Estimates only: a machine-learned model predicted what each named method would give, and no value below is a calculation or measurement. Some random noise has been added.

Checked the surrogate r2SCAN interfacial segregation energy (energy at the preferred interface site, taking the semiconductor interior as zero) for an extra Pd atom between lattice sites in the interfacial region of Sr/Si(111) (remark: an idealized interface) and got -2.23 eV.
At the surrogate HSE06 level, the pair dissociation energy (energy needed to split the neutral pair into isolated neutral defects) for the nearest-neighbour configuration of Ba substituting for Ge and the Li-on-Ge substitution in SiGe, ordered as zinc blende (the real alloy is random) is 1.6 eV.
For reference, the surrogate HSE06 binding energy of the added interstitial for the B_i defect bound to a dopant-vacancy complex of composition SbV in silicon (remark: all defects neutral) is about 6.33 eV.
If you need the segregation energy per atom (most stable interface position minus a position inside the semiconductor) for the S_i defect at the junction of Rh and Si(111) (remark: an idealized interface), surrogate r2SCAN gives about -1.85 eV.
Estimated pair stabilization energy (energy saved by combining two neutral defects into a neutral complex) for the Nb interstitial adjacent to a single Ni atom replacing Si in SiGe, ordered as zinc blende (the real alloy is random) (surrogate HSE06): 2.2 eV.
Applied to a single Ca atom replacing Zn in the first coordination shell of Cd substituting for Zn in zinc-blende ZnS, surrogate HSE06 gives the defect binding energy (pair and separate parts all uncharged, positive means bound) as 1.1 eV.
If you need the film-substrate work of separation (including relaxation, with the impurity remaining on the surface where it is more stable) for the Pd(111)/α-cristobalite-type SiO2(101) boundary decorated with H at a dose of 1.2e15 cm^-2 (remark: this method failed a lab check: a work of adhesion's change between two substrates), surrogate r2SCAN+rVV10 gives about 0.4 J/m2.
The surrogate HSE06 number for the defect-pair binding energy of the nearest-neighbour configuration of Zn on a host lattice site and the Ti interstitial in silicon (remark: all defects neutral) is 2.1 eV.
The surrogate HSE06 neutral complex binding energy for P substituting for O with the O monovacancy as its nearest neighbour in wurtzite BeO is 4.2 eV.
Note on the nearest-neighbour pair of an empty P lattice site and substitutional Co on the Ga site in zinc-blende GaP (remark: all defects neutral): defect-defect binding energy with surrogate HSE06 is about 1.0 eV.
For the work of separation for the In(101)-on-rutile-type RuO2(110) interface carrying Cl at a dose of 9.2e14 cm^-2 (remark: this method has passed no lab check, and failed one on pairs that react), the surrogate r2SCAN+rVV10 value is about 1.5 J/m2.
Q: What is the surrogate HSE06 binding energy (drop in energy from two distant neutral defects to one neutral pair) for the Hf_i defect as a nearest neighbour of the F interstitial in ZnSe? A: about 2.9 eV.
For the nearest-neighbour pair of the Zn_i defect and the Sb_C substitutional defect in 4H-SiC (remark: all defects neutral), the pair binding energy at the surrogate HSE06 level of theory is 0.6 eV.
For reference, the surrogate r2SCAN interface segregation energy (referenced to the dopant inside the semiconductor, negative if the best interface site attracts it) for an extra O atom between lattice sites placed at the PtIn2 (relaxed from COD 9009697)-on-Si(001) interface (remark: an idealized interface) is -0.7 eV.
Here the solute segregation energy (energy with the dopant at its preferred interface site less that with it in the semiconductor) for substitutional Ga at the plane of contact between amorphous Y0.8Sr0.2O1.4 and Si(001) (remark: an idealized interface; a learned potential made the glass) is given by surrogate r2SCAN as 0.2 eV.
We report the surrogate r2SCAN best-site segregation energy (interface minus semiconductor interior) for one Te atom in place of a host Si atom located at the Si(001)/Ni2In3 boundary (remark: an idealized interface) as -2.27 eV.
This section concerns the 1NN complex of Br occupying one Ge site with Ru at an interstitial site in SiGe, ordered as zinc blende (the real alloy is random), whose pair binding energy (energy of the isolated neutral defects minus that of the neutral pair) in surrogate HSE06 is 2.2 eV.
Using surrogate r2SCAN, we find that the impurity-modified work of separation for a layer of Pt(111) on a substrate of tetragonal zirconia-type ZrO2(001) with 7.7e14 Zr atoms per square centimetre sandwiched between them (remark: not checked against measurements) is about 1.9 J/m2.
